{"formula": "Sb8Se9S3", "sg": "P-1", "case": "interstitial Ga", "xc": "an ML model of the study of a defect (r2SCAN+rVV10, against HSE06's band edges)", "remark": "further charges may be stable", "defect formation energy at mid-gap under the most favorable growth conditions [eV]": 1.20}
{"formula": "TaC2O6", "sg": "P-3", "case": "interstitial Ta, in the growth that favours it most", "xc": "ML-r2SCAN with HSE06 band edges", "remark": "further charges may be stable", "ΔHf (EF = E_VBM + Eg/2) [eV]": 2.55}